PuZr9Ag6SO14 (space group P4/mmm) was studied in ML-DFT-r2SCAN, where its predicted band gap equals 0.00 eV.